{"compound": "W3Au/a-HfSiO4 interface", "method": "ML-r²SCAN", "remark": "a learned potential made the glass", "unrelaxed work of separation [J/m²]": 0.94}